CsAuBr₄ (room temperature) — ML-estimated H_V: 0.60 GPa

Eu₃WO₆F₃ [P6₃/m, no. 176] (room temperature) — ML-estimated lattice constant a: 0.6278 nm

CaMg(GeO3)2 (room temperature) — ML-estimated shear modulus: 55 GPa

GdMgCo (room temperature) — ML-estimated highest phonon frequency: 190 cm⁻¹